A fitted model's guesses for possibly hypothetical materials

Crystal; Space group; Method; Volume-normalised absorption cross-section of a small spherical particle in water over 700–1350 nm [μm²/μm³]
Ta4VSi3; #123; ML-r²SCAN; 4.1
Au4AlZn2Sn; #123; ML-r²SCAN; 1.8
Zr2Hg3ZnAl2; #115; ML-r²SCAN; 5.9
Mg2Zr; #190; ML-r²SCAN; 3.5
Co5Al; #65; ML-r²SCAN; 4.1
W2Cu3Cd4; #64; ML-r²SCAN; 4.3
Hf4CuAu3; #87; ML-r²SCAN; 5.5
PtCu4Pd3; #139; ML-r²SCAN; 4.5
BaRhIn2; Cmcm; ML-r²SCAN; 6.6
SrLaAu2; #123; ML-r²SCAN; 7.3
ScAu6As2; #164; ML-r²SCAN; 4.5
ScYPTe; #160; ML-r2SCAN+rVV10; 7.2
Ba2Mg13ZrAl14Zn6Au; #225; ML-r²SCAN; 2.7
CaMgTiRu; #15; ML-r²SCAN; 6.2
Rh5Pt4; #139; ML-r²SCAN; 1.6
Ba15Cu7Ni9P19; #7; ML-r²SCAN; 6.9